Task: estimate the ML-r²SCAN and r²SCAN+rVV10 result for monoclinic Ba1 H6 N8 O4 Pb2 (C2/c).
Answer: electronic permittivity 3.6

Task: estimate the ML-DFT (r2SCAN) result for triclinic Mo1 Ta1 V2 (P1).
Answer: bulk modulus 204 GPa

Task: estimate the ML-r²SCAN+rVV10 result for melt-quenched amorphous 80.2SiO$_2$-8.4B$_2$O$_3$-7.2P$_2$O$_5$-4.2Li$_2$O (mol%) (remark: a learned potential made the glass).
Answer: density 2.2 g/cm³

Task: estimate the ML-r²SCAN with HSE06's shift result for melt-quenched amorphous 68ZnO-17WO$_3$-15SiO$_2$ (mol%) (remark: a learned potential made the glass; this method failed a lab check).
Answer: estimated Tauc gap 3.9 eV

Q: What does an ML model of a dielectric-dependent hybrid+SOC give for the β-(In$_{0.125}$Ga$_{0.875}$)$_2$O$_3$/β-(Sc$_{0.625}$Ga$_{0.375}$)$_2$O$_3$ interface grown on β-In$_{0.25}$Ga$_{1.75}$O$_3$(010) (remark: this method failed a lab check)?
A: The electron barrier from the first layer into the second is 1.6 eV.

Task: estimate the ML-DFT (r2SCAN) result for a neutral Fe vacancy defect in tetragonal Fe3 Pd13 (P4/mmm) (iron-rich environment).
Answer: defect formation energy 1.8 eV

Q: What does ML-r²SCAN+rVV10 with HSE06 band edges give for cubic strontium fluoride (110)/orthorhombic ScAlN$_2$ (110) [wurtzite (10-10)], coincidence cell 2?
A: The valence offset (film less substrate) is -4.7 eV.

Q: What does ML-r²SCAN+rVV10 with HSE06 band edges give for Fm-3m LiF(100) on Pnma Sr3SiO(010)?
A: The valence offset (film less substrate) is -7.2 eV.

Task: estimate the ML-DFT (r2SCAN) result for a neutral C vacancy in Li5Mo7C12 (Pm) (C-rich).
Answer: defect formation energy 0.0 eV

Q: What does ML-r²SCAN+rVV10 with HSE06 band edges give for cubic magnesium ditelluride (100) covered by cubic Ni$_3$Ge (100) (remark: this method failed a lab check)?
A: The electron barrier is 1.0 eV.

Task: estimate the ML-DFT (r2SCAN) result for orthorhombic N1 O3 P2 Sc1 Th3 (Imm2).
Answer: shear modulus 71 GPa

Task: estimate the ML-DFT (r2SCAN) result for monoclinic Mg1 O6 Pt1 Sc2 (P2$_1$/c) (remark: without LO-TO splitting).
Answer: top optical phonon 683 cm-1

Q: What does ML-r²SCAN with HSE06 band edges give for a LaGa$_2$ contact on β-Ga$_2$O$_3$ (001) (remark: this method failed a lab check)?
A: The electron barrier is 0.0 eV.

Q: What does ML-r²SCAN+rVV10 give for bilayer TaCo2Te2 (remark: this method failed a lab check)?
A: The work of separation is 0.38 J/m².

Q: What does ML-r²SCAN+rVV10 with HSE06 band edges give for monoclinic scandium tantalate (010) covered by cubic scandium trialuminide (110) (remark: this method failed a lab check)?
A: The electron barrier is 0.9 eV.

Q: What does ML-DFT (r2SCAN) give for tetragonal Co1 Re1 Rh1 (P4/nmm)?
A: The plasma frequency is 4.6 eV.

Task: estimate the ML-r²SCAN+U result for tetragonal F7 Na3 U1 (P4$_2$/mcm) (remark: without LO-TO splitting).
Answer: top optical phonon 515 cm-1

Task: estimate the ML-r²SCAN+rVV10 result for Rb4Sr3Sn11Te8S12 (R3) (remark: without LO-TO splitting).
Answer: top optical phonon 315 cm-1

Task: estimate the ML-r²SCAN+rVV10 result for melt-quenched amorphous 53.5HfO$_2$-14Y$_2$O$_3$-13.4La$_2$O$_3$-19.1TiO$_2$ (mol%) (remark: a learned potential made the glass).
Answer: density 7.1 g/cm³

Q: What does ML-r²SCAN with HSE06 band edges give for a C vacancy defect in triclinic C$_{36}$H$_{34}$N$_4$O$_4$ (P-1) (growth conditions most conducive to defect formation) (remark: further charges may be stable)?
A: The formation energy with Fermi level in mid gap is 0.4 eV.

Task: estimate the ML-DFT (r2SCAN) result for monoclinic I1 O4 V1 (C2/c).
Answer: hole mass 1.8 m_e

Q: What does ML-r²SCAN+rVV10 give for a neutral Ag vacancy defect in tetragonal Ag1 Al1 Cd2 Te4 (I-42m) (silver-rich environment)?
A: The defect formation energy is 0.8 eV.

Task: estimate the ML-r²SCAN+rVV10 result for Ba3SrAgBi2 (P4/nmm).
Answer: bulk modulus 27 GPa

Q: What does ML-hybrid DFT (HSE06) give for the (010) surface of LiAlO2 (Pna21) (from the bulk band edges)?
A: The ionization energy is 8.2 eV.